Machine-learning estimates, not calculations

Compound; Theory; Remark; Work of separation [J/m²]
fcc Rh (111)/β-W (110) interface; surrogate r2SCAN+rVV10; -; 5.69
Ni (001)/CuAl2-type Ta2Si (101) stack; surrogate r2SCAN+rVV10; this method has passed no lab check, and failed one on pairs that react; 4.86
bcc Ra (110)/MAX-phase Ti2AlN (0001) interface; surrogate r2SCAN+rVV10; -; 1.57
cubic LaSn3 (111)/cubic FeNi3 (100) interface; surrogate r2SCAN+rVV10; -; 3
orthorhombic VB (001)/monoclinic Te2O5 (100) interface; surrogate r2SCAN+rVV10; this method failed a lab check: work of separation; 3.31
hexagonal Ti2GaC (0001)/tetragonal SnO2 (100) interface; surrogate r2SCAN+rVV10; this method failed a lab check: work of separation; 5.29
cubic HfN (100)/rhombohedral MgTiO3 (01-12) interface; surrogate r2SCAN+rVV10; this method failed a lab check: work of separation; 1.5
hexagonal Ho (0001)/cubic Cu3Au (100) interface; surrogate r2SCAN+rVV10; -; 3.34
AuCu3-type TmIn3 (110)/cubic MgAu (110) interface; surrogate r2SCAN+rVV10; -; 1.78
hexagonal BaAg5 (10-10)/tetragonal MgF2 (110) interface; surrogate r2SCAN+rVV10; this method failed a lab check: work of separation; 0.61
tetragonal VNi3 (101)/bcc V (110) interface; surrogate r2SCAN+rVV10; -; 5.26
cubic Ca (100)/cubic ScPt (111) interface; surrogate r2SCAN+rVV10; -; 2.4
cubic HfC (100)/orthorhombic Si2N2O (010) interface; surrogate r2SCAN+rVV10; this method failed a lab check: work of separation; 2.78
Pnma CaSnO3(010) on P63mc InN(10-10); surrogate r2SCAN+rVV10; -; 1.47
TiN (001)/β-YF3-type YF3 (111) stack; surrogate r2SCAN+rVV10; this method failed a lab check: a work of adhesion's change between two substrates; 0.77
monoclinic TaSb2 (001)/face-centered cubic Ni (111) interface; surrogate r2SCAN+rVV10; -; 3.81
face-centered cubic Ni (111)/thortveitite-type In2Si2O7 (110) interface; surrogate r2SCAN+rVV10; this method failed a lab check: work of separation; 1.53
I4/mmm VNi3(001) on Immm CsS(011); surrogate r2SCAN+rVV10; this method failed a lab check: work of separation; 1.49
hexagonal Y5Ge3 (0001)/pyrite-type PdAs2 (111) interface; surrogate r2SCAN+rVV10; -; 3.16
Rh(001) on CaO(110) (rock salt structure); surrogate r2SCAN+rVV10; this method failed a lab check: a work of adhesion's change between two substrates; 1.77
cubic AlAs (110)/tetragonal BaSrTi2O6 (110) [perovskite (100)] interface; surrogate r2SCAN+rVV10; -; 1.11
Pnma TiB(210) on Fddd RuGa2(010); surrogate r2SCAN+rVV10; this method failed a lab check: work of separation; 3.85
rhombohedral RbHoSe2 (11-20)/hexagonal CdSe (10-10) interface; surrogate r2SCAN+rVV10; -; 0.58
I4/mmm TiAl3(101) on Fm-3m InTe(110); surrogate r2SCAN+rVV10; -; 1.79
rutile RuO2 (101)/tetragonal PdHg (110) interface; surrogate r2SCAN+rVV10; -; 1.21
L10 NbIr (101)/L12 NbIr3 (100) interface; surrogate r2SCAN+rVV10; -; 5.5
hexagonal LaCu2 (10-11)/FeB-type ZrGe (001) interface; surrogate r2SCAN+rVV10; -; 2.07
half-Heusler TmNiSb (110)/tetragonal MgF2 (110) interface; surrogate r2SCAN+rVV10; -; 1.14
cubic GeTe (100)/cubic GaSb (100) interface; surrogate r2SCAN+rVV10; -; 0.83
CsCl-type TmTl (111)/trigonal Ti3O (0001) interface; surrogate r2SCAN+rVV10; -; 3
β-W (110)/rock-salt MgO (100) interface; surrogate r2SCAN+rVV10; this method failed a lab check: work of separation; 0.99
hexagonal V2AlC (0001)/hexagonal C (0001) interface; surrogate r2SCAN+rVV10; -; 1.84